{"formula": "monolayer hafnium disulfide/iridium oxide (110)", "xc": "ML-r2SCAN+rVV10 with HSE06 band edges", "remark": "this method failed a lab check", "Ec − EF at the interface [eV]": 1.0}
{"formula": "monolayer SnO on TaN(110)", "xc": "ML-r2SCAN+rVV10 with HSE06 band edges", "remark": "this method failed a lab check", "Ec − EF at the interface [eV]": 1.8}
{"formula": "monolayer SnO on Sb(0001)", "xc": "ML-r2SCAN+rVV10 with HSE06 band edges", "remark": "this method failed a lab check", "Ec − EF at the interface [eV]": 1.9}
{"formula": "monolayer bismuth telluride/zirconium silicon sulfide", "xc": "ML-r2SCAN+rVV10 with HSE06 band edges", "remark": "this method failed a lab check", "Ec − EF at the interface [eV]": -0.3}
{"formula": "monolayer germanium monosulfide/titanium ditelluride", "xc": "ML-r2SCAN+rVV10 with HSE06 band edges", "remark": "this method failed a lab check", "Ec − EF at the interface [eV]": 1.8}
{"formula": "monolayer tin selenide/rhodium ditelluride", "xc": "ML-r2SCAN+rVV10 with HSE06 band edges", "remark": "this method failed a lab check", "Ec − EF at the interface [eV]": 1.3}
{"formula": "monolayer MoS2 on VS2", "xc": "ML-r2SCAN+rVV10 with HSE06 band edges", "remark": "this method failed a lab check", "Ec − EF at the interface [eV]": 1.3}
{"formula": "monolayer MoSSe (Se side down) on Cu3Au(111)", "xc": "ML-r2SCAN+rVV10 with HSE06 band edges", "remark": "this method failed a lab check", "Ec − EF at the interface [eV]": 0.8}
{"formula": "monolayer tin diselenide/titanium diselenide", "xc": "ML-r2SCAN+rVV10 with HSE06 band edges", "remark": "this method failed a lab check", "Ec − EF at the interface [eV]": 0.4}
{"formula": "monolayer molybdenum ditelluride/antimony(0001)", "xc": "ML-r2SCAN+rVV10 with HSE06 band edges", "remark": "this method failed a lab check", "Ec − EF at the interface [eV]": 0.4}
{"formula": "monolayer antimonene/ruthenium(10-10)", "xc": "ML-r2SCAN+rVV10 with HSE06 band edges", "remark": "this method failed a lab check", "Ec − EF at the interface [eV]": 1.0}
{"formula": "monolayer lead iodide/iridium(110)", "xc": "ML-r2SCAN+rVV10 with HSE06 band edges", "remark": "this method failed a lab check", "Ec − EF at the interface [eV]": 0.6}
{"formula": "monolayer germanium selenide/rhenium(0001)", "xc": "ML-r2SCAN+rVV10 with HSE06 band edges", "remark": "this method failed a lab check", "Ec − EF at the interface [eV]": 0.9}
{"formula": "monolayer platinum diselenide/gold(100)", "xc": "ML-r2SCAN+rVV10 with HSE06 band edges", "remark": "this method failed a lab check", "Ec − EF at the interface [eV]": 0.9}
{"formula": "monolayer tin selenide/scandium(0001)", "xc": "ML-r2SCAN+rVV10 with HSE06 band edges", "remark": "this method failed a lab check", "Ec − EF at the interface [eV]": 0.7}
{"formula": "monolayer WSSe (S side down)/rhodium ditelluride", "xc": "ML-r2SCAN+rVV10 with HSE06 band edges", "remark": "this method failed a lab check", "Ec − EF at the interface [eV]": 0.9}
{"formula": "monolayer palladium disulfide/titanium carbide (100)", "xc": "ML-r2SCAN+rVV10 with HSE06 band edges", "remark": "this method failed a lab check", "Ec − EF at the interface [eV]": 0.6}
{"formula": "monolayer tin diselenide/tin(100)", "xc": "ML-r2SCAN+rVV10 with HSE06 band edges", "remark": "this method failed a lab check", "Ec − EF at the interface [eV]": 0.1}
{"formula": "monolayer MoSi2N4/vanadium disulfide", "xc": "ML-r2SCAN+rVV10 with HSE06 band edges", "remark": "this method failed a lab check", "Ec − EF at the interface [eV]": 1.9}
{"formula": "monolayer MoSi2N4/ruthenium dioxide (110)", "xc": "ML-r2SCAN+rVV10 with HSE06 band edges", "remark": "this method failed a lab check", "Ec − EF at the interface [eV]": 1.5}
{"formula": "monolayer tungsten disulfide/hafnium ditelluride", "xc": "ML-r2SCAN+rVV10 with HSE06 band edges", "remark": "this method failed a lab check", "Ec − EF at the interface [eV]": 1.1}
{"formula": "monolayer MoSSe (Se side down)/molybdenum(111)", "xc": "ML-r2SCAN+rVV10 with HSE06 band edges", "remark": "this method failed a lab check", "Ec − EF at the interface [eV]": 0.8}
{"formula": "monolayer bismuth oxybromide/tantalum(110)", "xc": "ML-r2SCAN+rVV10 with HSE06 band edges", "remark": "this method failed a lab check", "Ec − EF at the interface [eV]": -0.6}
{"formula": "monolayer zirconium triselenide/titanium diselenide", "xc": "ML-r2SCAN+rVV10 with HSE06 band edges", "remark": "this method failed a lab check", "Ec − EF at the interface [eV]": 0.8}
{"formula": "monolayer WSSe (S side down)/ruthenium(10-11)", "xc": "ML-r2SCAN+rVV10 with HSE06 band edges", "remark": "this method failed a lab check", "Ec − EF at the interface [eV]": 0.7}
{"formula": "monolayer tungsten diselenide/copper(110)", "xc": "ML-r2SCAN+rVV10 with HSE06 band edges", "remark": "this method failed a lab check", "Ec − EF at the interface [eV]": 0.6}
{"formula": "monolayer tin monoxide/graphite", "xc": "ML-r2SCAN+rVV10 with HSE06 band edges", "remark": "this method failed a lab check", "Ec − EF at the interface [eV]": 2.4}
{"formula": "monolayer antimonene/HfSiS", "xc": "ML-r2SCAN+rVV10 with HSE06 band edges", "remark": "this method failed a lab check", "Ec − EF at the interface [eV]": 1.2}
{"formula": "monolayer gallium telluride/vanadium ditelluride", "xc": "ML-r2SCAN+rVV10 with HSE06 band edges", "remark": "this method failed a lab check", "Ec − EF at the interface [eV]": 1.2}
{"formula": "monolayer WSSe (Se side down)/thallium(10-10)", "xc": "ML-r2SCAN+rVV10 with HSE06 band edges", "remark": "this method failed a lab check", "Ec − EF at the interface [eV]": 0.6}
{"formula": "monolayer indium monoselenide/iridium oxide (110)", "xc": "ML-r2SCAN+rVV10 with HSE06 band edges", "remark": "this method failed a lab check", "Ec − EF at the interface [eV]": 1.0}
{"formula": "monolayer palladium disulfide/yttrium(0001)", "xc": "ML-r2SCAN+rVV10 with HSE06 band edges", "remark": "this method failed a lab check", "Ec − EF at the interface [eV]": 1.2}